(001)-oriented TiV6Al2 surface (space group No. 12); ML-r²SCAN; WF: 4.11 eV
(101)-oriented Pd6AlSe2 surface (space group No. 119); ML-r2SCAN+D4; WF: 4.89 eV